Approximate values from a learned model for possibly hypothetical materials:

Calculations on the Zn0.5625Cd0.4375S0.25Te0.75/Cd0.0625Zn0.9375Te heterojunction, pseudomorphic on InAs(001) with ML-HSE06 + SOC (remark: this method failed a lab check) yield a valence-band edge of Zn0.5625Cd0.4375S0.25Te0.75 above that of Zn0.9375Cd0.0625Te of -0.2 eV.
Calculations on the Al0.25In0.75P/Ge0.6875Si0.3125 heterojunction, pseudomorphic on Si0.25Ge0.75(001) with ML-HSE06 + SOC (remark: this method failed a lab check) yield a valence-band edge of In0.75Al0.25P above that of Si0.3125Ge0.6875 of -0.7 eV.
Calculations on the GaAs/In0.5625Al0.4375As0.9375P0.0625 heterojunction, pseudomorphic on InP(110) with ML-HSE06 + SOC (remark: this method failed a lab check) yield a valence-band edge of GaAs above that of In0.5625Al0.4375As0.9375P0.0625 of 0.4 eV.
Calculations on the Cd0.375Mg0.625S0.125Te0.875/GaSb heterojunction, pseudomorphic on GaSb(001) with ML-HSE06 + SOC (remark: this method failed a lab check) yield a valence-band edge of Cd0.375Mg0.625S0.125Te0.875 above that of GaSb of -1.1 eV.
Calculations on the In0.4375Al0.5Ga0.0625Sb/In0.125Al0.875As0.4375Sb0.5625 heterojunction, pseudomorphic on GaSb(001) with ML-HSE06 + SOC (remark: this method failed a lab check) yield a valence-band edge of In0.4375Al0.5Ga0.0625Sb above that of In0.125Al0.875As0.4375Sb0.5625 of 0.5 eV.
Calculations on In0.125Al0.5Ga0.375As/Al0.25Ga0.75As on GaAs(110) with ML-HSE06 + SOC (remark: this method failed a lab check) yield a valence-band edge of In0.125Al0.5Ga0.375As above that of Al0.25Ga0.75As of -0.1 eV.
With ML-HSE06 + SOC, we obtain for GaAs0.6875P0.3125/In0.25Al0.4375Ga0.3125As0.3125Sb0.6875 on GaAs(001) (remark: this method failed a lab check) a valence-band edge of GaAs0.6875P0.3125 above that of In0.25Al0.4375Ga0.3125As0.3125Sb0.6875 of -0.8 eV.
With ML-HSE06 + SOC, we obtain for the In0.1875Al0.8125As0.1875Sb0.8125/Al0.5Ga0.5As0.125Sb0.875 heterojunction, pseudomorphic on InAs(110) (remark: this method failed a lab check) a valence-band edge of In0.1875Al0.8125As0.1875Sb0.8125 above that of Al0.5Ga0.5As0.125Sb0.875 of -0.1 eV.
Calculations on the In0.125Ga0.875As0.125Sb0.875/Mg0.1875Cd0.8125S heterojunction, pseudomorphic on InP(001) with ML-HSE06 + SOC (remark: this method failed a lab check) yield a valence-band edge of In0.125Ga0.875As0.125Sb0.875 above that of Cd0.8125Mg0.1875S of 2.3 eV.
With ML-HSE06 + SOC, we obtain for AlSb/Al0.25Ga0.75As0.1875Sb0.8125 on GaSb(001) (remark: this method failed a lab check) a valence-band edge of AlSb above that of Al0.25Ga0.75As0.1875Sb0.8125 of -0.3 eV.
With ML-HSE06 + SOC, we obtain for the Zn0.8125Mg0.1875S0.0625Se0.9375/ZnS0.3125Se0.5625Te0.125 heterojunction, pseudomorphic on Ge(001) (remark: this method failed a lab check) a valence-band edge of Zn0.8125Mg0.1875S0.0625Se0.9375 above that of ZnS0.3125Se0.5625Te0.125 of -0.3 eV.
With ML-HSE06 + SOC, we obtain for the Si0.15625Ge0.78125Sn0.0625/Ge0.84375Si0.15625 heterojunction, pseudomorphic on GaAs(110) (remark: this method failed a lab check) a valence-band edge of Si0.15625Ge0.78125Sn0.0625 above that of Si0.15625Ge0.84375 of 0.1 eV.
With ML-HSE06 + SOC, we obtain for the AlSb0.6875As0.3125/AlSb0.875As0.125 heterojunction, pseudomorphic on InP(001) (remark: this method failed a lab check) a valence-band edge of AlAs0.3125Sb0.6875 above that of AlAs0.125Sb0.875 of -0.2 eV.
Calculations on InAs/In0.625Al0.375As0.875P0.125 on InP(001) with ML-HSE06 + SOC (remark: this method failed a lab check) yield a valence-band edge of InAs above that of In0.625Al0.375As0.875P0.125 of 0.4 eV.
Calculations on Si0.09375Ge0.90625/GaAs0.9375Sb0.0625 on GaAs(110) with ML-HSE06 + SOC (remark: this method failed a lab check) yield a valence-band edge of Si0.09375Ge0.90625 above that of GaAs0.9375Sb0.0625 of 0.4 eV.
With ML-HSE06 + SOC, we obtain for the InAs/Al0.9375In0.0625Sb heterojunction, pseudomorphic on In0.125Al0.875Sb(001) (remark: this method failed a lab check) a valence-band edge of InAs above that of In0.0625Al0.9375Sb of -0.1 eV.
With ML-HSE06 + SOC, we obtain for AlSb/In0.25Ga0.75As on InP(001) (remark: this method failed a lab check) a valence-band edge of AlSb above that of In0.25Ga0.75As of 0.3 eV.
With ML-HSE06 + SOC, we obtain for In0.8125Al0.1875Sb/In0.1875Al0.8125Sb on InSb(001) (remark: this method failed a lab check) a valence-band edge of In0.8125Al0.1875Sb above that of In0.1875Al0.8125Sb of 0.1 eV.
Calculations on the Al0.125Ga0.875As0.5625Sb0.4375/In0.4375Al0.5625As0.5625P0.4375 heterojunction, pseudomorphic on InP(001) with ML-HSE06 + SOC (remark: this method failed a lab check) yield a valence-band edge of Al0.125Ga0.875As0.5625Sb0.4375 above that of In0.4375Al0.5625As0.5625P0.4375 of 0.7 eV.
With ML-HSE06 + SOC, we obtain for In0.0625Al0.75Ga0.1875Sb/In0.0625Al0.8125Ga0.125As0.1875P0.8125 on GaAs0.75Sb0.25(110) (remark: this method failed a lab check) a valence-band edge of In0.0625Al0.75Ga0.1875Sb above that of In0.0625Al0.8125Ga0.125As0.1875P0.8125 of 1.4 eV.
With ML-HSE06 + SOC, we obtain for the Ge0.21875Si0.78125/Sn0.03125Si0.96875 heterojunction, pseudomorphic on Ge(110) (remark: this method failed a lab check) a valence-band edge of Si0.78125Ge0.21875 above that of Si0.96875Sn0.03125 of 0.1 eV.
With ML-HSE06 + SOC, we obtain for the Ga0.5Al0.5N/In0.1875Al0.3125Ga0.5N heterojunction, pseudomorphic on GaN(0001) (remark: this method failed a lab check) a valence-band edge of Al0.5Ga0.5N above that of In0.1875Al0.3125Ga0.5N of -0.3 eV.
Calculations on the InAs/Zn0.5Cd0.3125Mg0.1875Te heterojunction, pseudomorphic on Ge(110) with ML-HSE06 + SOC (remark: this method failed a lab check) yield a valence-band edge of InAs above that of Zn0.5Cd0.3125Mg0.1875Te of 0.1 eV.
With ML-HSE06 + SOC, we obtain for the Ge/Al0.6875In0.3125As heterojunction, pseudomorphic on GaAs(001) (remark: this method failed a lab check) a valence-band edge of Ge above that of In0.3125Al0.6875As of 0.8 eV.
With ML-HSE06 + SOC, we obtain for the AlSb0.8125As0.1875/InAs0.25P0.4375Sb0.3125 heterojunction, pseudomorphic on Al0.875Ga0.125Sb(001) (remark: this method failed a lab check) a valence-band edge of AlAs0.1875Sb0.8125 above that of InAs0.25P0.4375Sb0.3125 of 0.0 eV.
With ML-HSE06 + SOC, we obtain for the Ga0.4375Al0.5625Sb/Zn0.5Mg0.5Se0.625Te0.375 heterojunction, pseudomorphic on GaSb(001) (remark: this method failed a lab check) a valence-band edge of Al0.5625Ga0.4375Sb above that of Zn0.5Mg0.5Se0.625Te0.375 of 1.2 eV.
Calculations on ZnO/Al0.0625Ga0.9375N on Al0.25Ga0.75N(0001) with ML-HSE06 + SOC (remark: this method failed a lab check) yield a valence-band edge of ZnO above that of Al0.0625Ga0.9375N of 0.2 eV.
With ML-HSE06 + SOC, we obtain for the Al0.1875Ga0.8125As0.8125P0.1875/Si heterojunction, pseudomorphic on GaAs(001) (remark: this method failed a lab check) a valence-band edge of Al0.1875Ga0.8125As0.8125P0.1875 above that of Si of 0.0 eV.
Calculations on the Al0.25Ga0.75As0.9375P0.0625/In0.3125Al0.1875Ga0.5As heterojunction, pseudomorphic on GaAs0.3125P0.6875(001) with ML-HSE06 + SOC (remark: this method failed a lab check) yield a valence-band edge of Al0.25Ga0.75As0.9375P0.0625 above that of In0.3125Al0.1875Ga0.5As of -0.2 eV.
Calculations on In0.5Al0.125Ga0.375As/MgS0.8125Se0.1875 on GaAs(110) with ML-HSE06 + SOC (remark: this method failed a lab check) yield a valence-band edge of In0.5Al0.125Ga0.375As above that of MgS0.8125Se0.1875 of 2.5 eV.
Calculations on the Ge0.90625Si0.09375/GaAs heterojunction, pseudomorphic on Ge(110) with ML-HSE06 + SOC (remark: this method failed a lab check) yield a valence-band edge of Si0.09375Ge0.90625 above that of GaAs of 0.5 eV.
With ML-HSE06 + SOC, we obtain for GaP0.25Sb0.75/Al0.375Ga0.625As0.0625Sb0.9375 on InAs(001) (remark: this method failed a lab check) a valence-band edge of GaP0.25Sb0.75 above that of Al0.375Ga0.625As0.0625Sb0.9375 of 0.1 eV.